Surrogate-model predictions

* ZrSi (001)/BeSe (110): ML-r²SCAN+rVV10 (remark: this method failed a lab check: work of separation) ideal work of separation 1.32 J/m2
* P-421c Pd4Se(110) on P63mc InN(10-10): ML-r²SCAN+rVV10 (remark: this method failed a lab check: work of separation) ideal work of separation 2.5 J/m2
* SiTe₂ (0001)/LuPO₄ (100): ML-r²SCAN+rVV10 (remark: this method failed a lab check: work of separation) ideal work of separation 0.25 J/m2
* Zn (0001) deposited on ZrO₂ (001) (tetragonal zirconia type): ML-r²SCAN+rVV10 (remark: this method failed a lab check: a work of adhesion's change between two substrates) ideal work of separation 0.48 J/m2